# Estimates from a network trained on simulations (not simulated directly)

With ML-r2SCAN with HSE06 band edges, we obtain for O-site N (N_O) in ZnV₂O₆ (C2/m) (defect formation energy minimized over growth conditions) (remark: further charges may be stable) a formation energy with the Fermi level at midgap of 3.69 eV. Calculations on the Sc₃CoC₄/c-BN(001) metal-semiconductor junction with ML-r2SCAN meta-GGA yield an interfacial energy σ of 2.41 J m-2. With ML-r2SCAN+rVV10, we obtain for amorphous Ge51Sc49 oxide (remark: a learned potential made the glass) a ΔEf of -2.66 eV per atom. With ML-r2SCAN meta-GGA, we obtain for a neutral S vacancy in CuCrZrS4 (P2) (S-rich) a ΔEf of 2.97 eV. With ML-HSE06 with spin–orbit coupling, we obtain for the Ge/Zn₀.₅₆₂₅Cd₀.₄₃₇₅S₀.₆₈₇₅Se₀.₃₁₂₅ heterojunction, (110) orientation, at the in-plane lattice constant of Si (remark: this method failed a lab check) an electron barrier from Ge into Zn₀.₅₆₂₅Cd₀.₄₃₇₅S₀.₆₈₇₅Se₀.₃₁₂₅ of -0.12 eV. With ML-r2SCAN meta-GGA, we obtain for Ba₂ZrSnO₆ (Fm3̄m) an average electron effective mass of 0.56 m_0. With ML-r2SCAN+rVV10, we obtain for 2L-GaTe (remark: this method failed a lab check) a separation energy per unit area of 0.232 J m-2. With ML-r2SCAN+rVV10, we obtain for Sn(100) on ZrO2(−111) (baddeleyite structure) (remark: this method failed a lab check) an interface separation energy of 0.57 J m-2. With ML-r2SCAN+rVV10, we obtain for K₃CuS₂ (I4₁32) (temperature: 300) a κL (avg., isotopically pure, 300 K, r2SCAN-BTE) of 1.38 W m⁻¹ K⁻¹. Calculations on amorphous Al0.9Sn0.1O0.94N0.4 on GaN with ML-r2SCAN with hybrid band edges (remark: a learned potential made the glass; this method failed a lab check) yield a conduction band offset (CBO, Al₀.₉Sn₀.₁O₀.₉₄N₀.₄ relative to GaN) of 0.91 eV. Calculations on Na2BaGeTe4 (I-42m) with ML-r2SCAN meta-GGA yield a shear modulus of elasticity of 10.0 GPa. Calculations on La8Hf2V3Zn6Co (Pmma) with ML-r2SCAN meta-GGA yield a shear modulus of elasticity of 24.8 GPa.